ML estimates for known or invented materials.

Compound; Space group; Case; Method; Remark; Result
BaCu₆Ge₂ (001) surface; Cmcm, #63; -; ML-DFT (r2SCAN); -; work function 2.25 eV
In₀.₃₁₂₅Al₀.₆₈₇₅Sb/In₀.₈₇₅Ga₀.₁₂₅As, strained to InAs₀.₈₁₂₅Sb₀.₁₈₇₅ (001); -; -; ML-HSE06 + SOC; this method failed a lab check; electron barrier from the first layer into the second -1.48 eV
LaRuIn₄; Pmma, #51; -; ML-revTPSS; -; predicted band gap 0.00 eV
Na₂LuSTe₄; P6₂22, #180; -; ML-r2SCAN+rVV10; -; bulk modulus 30.5 GPa
Y₂MnBBi; P4/mmm, #123; -; ML-DFT (r2SCAN); -; resistivity at 300 K 53 μΩ cm
Cu₃Si₂Hg₃CI₄O₂₁; P1̄, #2; -; ML-r2SCAN+U; -; electron effective mass 12.4 m_e
CdIn₄P₄Se; R3m, #160; Li at the Cd position; ML-r2SCAN+rVV10 with HSE06 band edges; further charges may be stable; transition level above valence band (0/-1) 0.06 eV
amorphous Ge24S64La12; -; -; ML-r2SCAN+rVV10; a learned potential made the glass; density 3.43 g/cm³
Rb₂MgSnTe₄; C2/c, #15; -; ML-hybrid DFT (HSE06); -; predicted band gap 1.42 eV
amorphous Al39B37Si17Ba7 oxynitride with 46% N; -; -; ML-r2SCAN with HSE06's shift; "a learned potential made the glass; this method failed a lab check"; predicted Tauc gap 4.85 eV
TiN(001)/B-terminated aluminium diboride-structured ScB₂(112̄1); -; -; ML-r2SCAN+rVV10; this method failed a lab check; work of separation 2.36 J/m²
ZnSb2O6; P42/mnm; Ge on Zn's site; ML-hybrid DFT (HSE06); further charges may be stable; transition level above valence band (+1/0) 2.74 eV
amorphous Si59Sr32Ta9 oxide; -; -; ML-r2SCAN with HSE06's shift; "a learned potential made the glass; this method failed a lab check"; predicted Tauc gap 5.72 eV
AgFeBrI₃; P1, #1; -; ML-hybrid DFT (HSE06); -; predicted band gap 2.11 eV
amorphous Y52Si43Mg5 oxide; -; -; ML-r2SCAN+rVV10; a learned potential made the glass; formation energy -3.47 eV/atom
Sc₁₀Al₃SnSb₂; P1̄, #2; -; ML-PBEsol + SOC; -; resistivity at 300 K 163 μΩ cm
MgPdPtCu (100) surface; F4̄3m, #216; -; ML-DFT (r2SCAN); -; surface energy 1.78 J/m2
TmRhBi; Pnma; (210) surface; ML-DFT (PBEsol); -; surface energy 1.01 J/m2
Fm3̄m PbF₂(111)/R3̄m LaCuO₂(011̄2) interface; -; -; ML-r2SCAN+rVV10 with HSE06 band edges; -; valence offset (film less substrate) -1.90 eV
Ba₂SiTe₂Se₂ (001) surface; P2₁/m, #11; from the bulk band edges; ML-hybrid DFT (HSE06); -; ionization potential 4.07 eV
ZnBeSe₂; P4̄m2, #115; -; ML-DFT (r2SCAN); without LO-TO splitting; highest zone-center phonon 508 cm-1
C5H7Cl3N2O; C2; -; ML-r2SCANh; without LO-TO splitting; highest zone-center phonon 3460 cm-1
Mg₂GeCdSe₄; I4̄2m, #121; vacancy on the Se sublattice, in the growth limit that most favours this defect; ML-r2SCAN+rVV10 with HSE06 band edges; further charges may be stable; formation energy with Fermi level in mid gap 2.54 eV
TmLiSe₂; P2₁2₁2₁, #19; Zr at the Tm position; ML-hybrid DFT (HSE06); "further charges may be stable; 4f levels left out"; transition level above valence band (0/-1) 2.49 eV